Task: estimate the ML-r2SCAN+rVV10 with HSE06 band edges result for interstitial H in AgInSeS (Cc) (remark: further charges may be stable).
Answer: trap level E$_{t}$ − E$_{v}$ (+/0) 1.20 eV

Task: estimate the ML-DD-RSH-CAM result for V$_{\mathrm{O}}$ in SrIn$_{2}$O$_{6}$ (No. 162) (remark: further charges may be stable).
Answer: trap level E$_{t}$ − E$_{v}$ (+/0) 2.70 eV

Q: What does ML-r2SCAN with HSE06 band edges give for V$_{\mathrm{O}}$ in YTa$_{2}$AsO$_{9}$ (No. 15) (remark: further charges may be stable)?
A: The trap level E$_{t}$ − E$_{v}$ (+/0) is 2.75 eV.

Q: What does ML-HSE give for interstitial Cr in CsLuCr2O8 (P-3m1) (remark: further charges may be stable)?
A: The trap level E$_{t}$ − E$_{v}$ (+/0) is 3.32 eV.

Task: estimate the ML-HSE result for Ba$_{\mathrm{Rb}}$ in Rb$_{2}$Pd$_{3}$Se$_{4}$ (No. 70) (remark: further charges may be stable).
Answer: trap level E$_{t}$ − E$_{v}$ (+/0) 1.51 eV

Q: What does ML-r2SCAN with HSE06 band edges give for V$_{\mathrm{Rb}}$ in RbZnP$_{3}$O$_{9}$ (No. 155) (remark: further charges may be stable)?
A: The trap level E$_{t}$ − E$_{v}$ (+/0) is 0.39 eV.

Task: estimate the ML-r2SCAN+rVV10 with HSE06 band edges result for Ge$_{\mathrm{N}}$ in Ca$_{2}$GaGeN (No. 11) (remark: further charges may be stable).
Answer: trap level E$_{t}$ − E$_{v}$ (+/0) 0.10 eV

Q: What does ML-HSE give for In$_{\mathrm{Cd}}$ in CdGeAsP (No. 24) (remark: further charges may be stable)?
A: The trap level E$_{t}$ − E$_{v}$ (+/0) is 1.07 eV.

Q: What does ML-r2SCAN with HSE06 band edges give for Cl$_{\mathrm{O}}$ in yttrium sesquioxide (Y$_{2}$O$_{3}$) (No. 12) (remark: further charges may be stable)?
A: The trap level E$_{t}$ − E$_{v}$ (+/0) is 5.16 eV.

Q: What does ML-r2SCAN with HSE06 band edges give for substitutional P on the Ge site (PGe) in tetragonal Na2ZnGeS4 (I-4, tetragonal) (remark: further charges may be stable)?
A: The trap level E$_{t}$ − E$_{v}$ (+/0) is 2.55 eV.

Task: estimate the ML-HSE result for Cl$_{\mathrm{O}}$ in SnMo$_{2}$O$_{8}$ (No. 15) (remark: further charges may be stable).
Answer: trap level E$_{t}$ − E$_{v}$ (+/0) 2.98 eV

Task: estimate the ML-HSE result for Cl$_{\mathrm{Se}}$ in ordered GeSe$_{0.5}$S$_{0.5}$ (No. 26) (remark: further charges may be stable).
Answer: trap level E$_{t}$ − E$_{v}$ (+/0) 1.42 eV

Q: What does ML-HSE give for La$_{\mathrm{Co}}$ in Rb$_{2}$CoS$_{2}$ (No. 72) (remark: further charges may be stable)?
A: The trap level E$_{t}$ − E$_{v}$ (+/0) is 2.27 eV.

Q: What does ML-HSE give for Si$_{\mathrm{Cd}}$ in cadmium(II) telluride (CdTe) (No. 186) (remark: further charges may be stable)?
A: The trap level E$_{t}$ − E$_{v}$ (+/0) is 1.05 eV.

Task: estimate the ML-r2SCAN+rVV10 with HSE06 band edges result for Se on Sn's site in Cd2SnSe4 (P-43m) (remark: further charges may be stable).
Answer: trap level E$_{t}$ − E$_{v}$ (+/0) 0.48 eV

Q: What does ML-HSE give for V$_{\mathrm{F}}$ in AlCrO$_{4}$F (No. 91) (remark: further charges may be stable)?
A: The trap level E$_{t}$ − E$_{v}$ (+/0) is 2.59 eV.